amorphous gallium yttrium aluminum oxynitride (Ga0.74Y0.21Al0.05O0.75N0.5) / ML-r²SCAN (remark: a learned potential made the glass) / formation energy: -1.90 eV/atom